Estimated by a model fitted to DFT

We ran ML-estimated r2SCAN+rVV10 on the Cr (110)/4H-type SiC (10−10) interface (remark: this method failed its lab check) and found that its work of separation is 3.45 J/m².
When Cu2ZnGeSe4 (101) covered by rhombohedral Al2O3 (01-12) is calculated with ML-estimated r2SCAN+rVV10, the work of separation is 0.57 J/m².
We ran ML-estimated r2SCAN+rVV10 on Ti2AlC (0001) covered by YH2 (111) and found that its work of separation is 2.33 J/m².
We ran ML-estimated r2SCAN+rVV10 on Fm-3m Al(100) on I-42d ZnCN2(100) (remark: this method failed a lab check: work of separation) and found that its work of separation is 0.52 J/m².
We ran ML-estimated r2SCAN+rVV10 on ZrSi2 (010) covered by Sb2Te (0001) and found that its work of separation is 1.59 J/m².
When BaSnF6 (10-10) covered by Ta (100) is calculated with ML-estimated r2SCAN+rVV10 (remark: this method failed a lab check: work of separation), the work of separation is 2.25 J/m².
When CoPt (100) covered by Co2Si (001) is calculated with ML-estimated r2SCAN+rVV10, the work of separation is 5 J/m².
We ran ML-estimated r2SCAN+rVV10 on Cmcm ZrSi(010) on P63/mmc Dy(10-10) and found that its work of separation is 2.69 J/m².
We ran ML-estimated r2SCAN+rVV10 on CuAlSe2 (101) covered by W2B (101) (remark: this method failed a lab check: work of separation) and found that its work of separation is 2.43 J/m².
When Nb5N6 (0001) covered by Ni3N (0001) is calculated with ML-estimated r2SCAN+rVV10, the work of separation is 2.97 J/m².
When I4/mmm Pt2Si(112) on R-3m KDyS2(10-14) is calculated with ML-estimated r2SCAN+rVV10 (remark: this method failed a lab check: work of separation), the work of separation is 1.06 J/m².
When C2/m NiPS3(001) on Cm ScAl3N4(010) [wurtzite (11-20)] is calculated with ML-estimated r2SCAN+rVV10, the work of separation is 0.51 J/m².
We ran ML-estimated r2SCAN+rVV10 on orthorhombic perovskite BaTiO3 (010) covered by YScO3 (001) and found that its work of separation is 2.76 J/m².
We ran ML-estimated r2SCAN+rVV10 on the La (001)/CaZrO3 (001) interface (remark: this method failed a lab check: a work of adhesion's change between two substrates) and found that its work of separation is 1.37 J/m².
We ran ML-estimated r2SCAN+rVV10 on I4/mmm Ca4Sb2O(001) on P-31m CdAs2O6(10-10) and found that its work of separation is 1.43 J/m².
We ran ML-estimated r2SCAN+rVV10 on MgSe (100) covered by β-Co (100) (remark: this method failed a lab check: work of separation) and found that its work of separation is 1.28 J/m².
We ran ML-estimated r2SCAN+rVV10 on TeO2 (100) covered by Ag3PS4 (010) and found that its work of separation is 0.21 J/m².
We ran ML-estimated r2SCAN+rVV10 on BP (100) covered by FeF2 (001) and found that its work of separation is 2.76 J/m².
When YPt3 (100) covered by WSi2 (101) is calculated with ML-estimated r2SCAN+rVV10, the work of separation is 4.47 J/m².
When WSe2 (0001) covered by CoAl (110) is calculated with ML-estimated r2SCAN+rVV10 (remark: this method failed a lab check: work of separation), the work of separation is 0.88 J/m².
We ran ML-estimated r2SCAN+rVV10 on Pm-3m NiAl(110) on P2/c GdTaO4(010) (remark: this method failed a lab check: work of separation) and found that its work of separation is 0.92 J/m².
When hexagonal MoS2 (0001) covered by As (0001) is calculated with ML-estimated r2SCAN+rVV10 (remark: this method failed a lab check: work of separation), the work of separation is 0.33 J/m².
We ran ML-estimated r2SCAN+rVV10 on Ag2SeO4 (011) covered by SrBi2O4 (100) and found that its work of separation is 0.54 J/m².
We ran ML-estimated r2SCAN+rVV10 on P63/mmc Zr(0001) on I-42m Cu2HgGeS4(103) (remark: this method failed a lab check: work of separation) and found that its work of separation is 3.55 J/m².